Surrogate-model predictions

| formula | functional | remark | work of separation [J/m²] |
|---|---|---|---|
| Ir(001) on a β-silicon nitride-type Si<sub>3</sub>N<sub>4</sub>(0001) substrate | ML-predicted r2SCAN+rVV10 | this method failed its lab check | 2.8 |
| P-3m1 CaMg2Sb2(0001) on Cmcm AgCuS(001) | ML-predicted r2SCAN+rVV10 | - | 1.14 |
| cubic LiZn(100) covered by P-Ti<sub>3</sub>AlC(110) | ML-predicted r2SCAN+rVV10 | - | 2.81 |
| cubic ZnSe<sub>2</sub>(100) covered by hexagonal LaGa<sub>2</sub>(10-12) | ML-predicted r2SCAN+rVV10 | this method failed a lab check: work of separation | 2.91 |
| I-4 Ni3P(101) on P-6m2 WC(10-11) | ML-predicted r2SCAN+rVV10 | - | 4 |
| monoclinic Ba<sub>3</sub>As<sub>14</sub>(010) covered by orthorhombic SrGd<sub>2</sub>O<sub>4</sub>(001) | ML-predicted r2SCAN+rVV10 | - | 0.77 |
| rhombohedral RbHoSe<sub>2</sub>(10-14) covered by cubic PbTe(111) | ML-predicted r2SCAN+rVV10 | - | 0.43 |
| tetragonal BaS<sub>3</sub>(001) covered by cubic Y<sub>2</sub>Ti<sub>2</sub>O<sub>7</sub>(100) | ML-predicted r2SCAN+rVV10 | - | 0.85 |
| FeB-type ZrGe(110) covered by hexagonal Co(10-11) | ML-predicted r2SCAN+rVV10 | - | 3.01 |
| trigonal MgBr<sub>2</sub>(0001) covered by tetragonal SmSF(001) | ML-predicted r2SCAN+rVV10 | - | 0.18 |
| monoclinic Cu<sub>2</sub>GeSe<sub>3</sub>(010) covered by tetragonal VNi<sub>3</sub>(112) | ML-predicted r2SCAN+rVV10 | this method failed a lab check: work of separation | 2.5 |
| Fm-3m Pd(100) on Pm-3m HfIr3(100) | ML-predicted r2SCAN+rVV10 | - | 5.94 |
| CuAu(101) on an Al-terminated Ta<sub>2</sub>AlC(0001) substrate | ML-predicted r2SCAN+rVV10 | this method has passed no lab check, and failed one on pairs that react | 3.11 |
| cubic CsF(100) covered by rhombohedral Y<sub>2</sub>C(0001) | ML-predicted r2SCAN+rVV10 | this method failed a lab check: work of separation | 0.53 |
| orthorhombic ZnGeN<sub>2</sub>(010) covered by cubic TiIr<sub>3</sub>(110) | ML-predicted r2SCAN+rVV10 | this method failed a lab check: work of separation | 2.88 |
| Ni(001) on a N-terminated Ta<sub>2</sub>N(0001) substrate | ML-predicted r2SCAN+rVV10 | this method has passed no lab check, and failed one on pairs that react | 3.25 |
| hexagonal SrPd<sub>5</sub>(10-10) covered by cubic Fe(110) | ML-predicted r2SCAN+rVV10 | - | 3.7 |
| I4/mmm WSi2(001) on I4/mcm Fe2B(211) | ML-predicted r2SCAN+rVV10 | - | 4.04 |
| cubic GaP(110) covered by orthorhombic Sc<sub>2</sub>Se<sub>3</sub>(001) | ML-predicted r2SCAN+rVV10 | - | 1.16 |
| orthorhombic CdP<sub>2</sub>(110) covered by orthorhombic Bi<sub>2</sub>SiO<sub>5</sub>(100) | ML-predicted r2SCAN+rVV10 | - | 1 |
| Pm-3n Mo3Si(100) on Fm-3m Rb2O(100) | ML-predicted r2SCAN+rVV10 | this method failed a lab check: work of separation | 0.73 |
| cubic Fe(110) covered by cubic Ir(111) | ML-predicted r2SCAN+rVV10 | - | 5.69 |
| orthorhombic AlGaN<sub>2</sub>(010) [wurtzite (10-10)] covered by orthorhombic VB(010) | ML-predicted r2SCAN+rVV10 | this method failed a lab check: work of separation | 2.86 |
| Ce(001) on MoSi2(101) (molybdenum disilicide structure) | ML-predicted r2SCAN+rVV10 | this method has passed no lab check, and failed one on pairs that react | 3.28 |